## amorphous S69As24Ga7
ML-r2SCAN+D3 results
remark: a learned potential made the glass
predicted energy gap excluding band tails: 1.88 eV

## amorphous TiO2/Al2O3-doped SiO2 (11.5 mol% TiO2 and 4.7 mol% Al2O3)
ML-HSE06 hybrid DFT results
remark: a learned potential made the glass
predicted band gap including tail states: 4.86 eV

## amorphous SiO2-Sc2O3-Ta2O5 (20.8 mol% Sc2O3 and 18.1 mol% Ta2O5, balance SiO2)
ML-r2SCAN meta-GGA results
remark: a learned potential made the glass
predicted band gap including tail states: 4.00 eV

## amorphous Si0.73Ti0.27OxNy (N/(N+O) = 0.3)
ML-r2SCAN meta-GGA results
remark: a learned potential made the glass
predicted band gap including tail states: 1.99 eV

## amorphous La2O3-SiO2-Y2O3-TiO2 (26.9 mol% La2O3, 16.6 mol% TiO2 and 11 mol% Y2O3, balance SiO2)
ML-r2SCAN meta-GGA results
remark: a learned potential made the glass
predicted band gap including tail states: 3.74 eV

## amorphous Se85As15
ML-r2SCAN+D3 results
remark: a learned potential made the glass
predicted energy gap excluding band tails: 1.61 eV

## amorphous Te80Bi11Ge9
ML-HSE06 hybrid DFT results
remark: a learned potential made the glass
predicted energy gap excluding band tails: 1.18 eV

## amorphous As35Ge16S49
ML-r2SCAN+D3 results
remark: a learned potential made the glass
predicted energy gap excluding band tails: 1.92 eV

## amorphous S45Ge23Te20Se12
ML-HSE06 hybrid DFT results
remark: a learned potential made the glass
predicted energy gap excluding band tails: 2.23 eV

## amorphous Se79As12S9
ML-HSE06 hybrid DFT results
remark: a learned potential made the glass
predicted energy gap excluding band tails: 2.22 eV

## amorphous Te54As30Sb16
ML-HSE06 hybrid DFT results
remark: a learned potential made the glass
predicted energy gap excluding band tails: 1.27 eV

## amorphous Al0.47Si0.4Sr0.13OxNy (N/(N+O) = 0.12)
ML-HSE06 hybrid DFT results
remark: a learned potential made the glass
predicted band gap including tail states: 4.61 eV

## amorphous La2O3/TiO2-doped SiO2 (14.3 mol% La2O3 and 3.4 mol% TiO2)
ML-r2SCAN meta-GGA results
remark: a learned potential made the glass
predicted band gap including tail states: 4.06 eV

## amorphous Si0.94Hf0.06O2
ML-HSE06 hybrid DFT results
remark: a learned potential made the glass
predicted band gap including tail states: 6.26 eV

## amorphous Si71Sr24Ti5 oxide
ML-r2SCAN meta-GGA results
remark: a learned potential made the glass
predicted band gap including tail states: 3.49 eV

## amorphous Al63Ga37 oxynitride with 24% N
ML-r2SCAN meta-GGA results
remark: a learned potential made the glass
predicted band gap including tail states: 2.83 eV